# Values estimated by a neural network for materials that may not exist (not first-principles results)

BaCa2O3 (space group Immm), V_Ba, in the growth that favours it most; ML-r2SCAN with HSE06 band edges (remark: further charges may be stable); formation energy (charge 0, Fermi level at VBM): 3.12 eV